Surrogate-model predictions

alpha-Al2O3 (R-3c), Li on Al's site next to interstitial O by ML-HSE06 => fixed-charge binding energy for Li_Al(+1) + O_i(+1) → Li_Al–O_i(+2) 1.48 eV